# Learned estimates of DFT results for possibly hypothetical materials (not first-principles results)

[ML-r²SCAN+rVV10] Ca3Cu2Sn3Ge2Se14 (P-1): effective mass of electrons along the crystallographic c axis = 0.40 m₀
[ML-r²SCAN+rVV10] Hf2Sn3Se3S7 (R32, no. 155): effective mass of electrons along the crystallographic c axis = 1.03 m₀
[ML-r²SCAN+rVV10] K2Rb9Ti3Po10 (C2, no. 5): effective mass of electrons along the crystallographic c axis = 2.67 m₀
[ML-r²SCAN+rVV10] PtWS2O2 (Cmmm): effective mass of electrons along the crystallographic c axis = 1.57 m₀